Surrogate-model predictions

Q: What does ML-estimated r²SCAN+rVV10 give for Pm-3m MgAu(100) on F-43m InSb(100) (remark: this method failed a lab check: work of separation)?
A: The W_sep is 1.5 J/m2.

Q: What does ML-estimated r²SCAN+rVV10 give for the interface between V(110) and ScB2(10−11) (remark: this method has passed no lab check, and failed one on pairs that react)?
A: The W_sep is 4 J/m2.